AgScO2(0001)/CeO2(111) | ML-r2SCAN+rVV10 (remark: this method failed a lab check) | interfacial work of separation: 1.09 J m-2
K3OI(100)/Na2Te(110) | ML-r2SCAN+rVV10 (remark: this method failed a lab check) | interfacial work of separation: 0.67 J m-2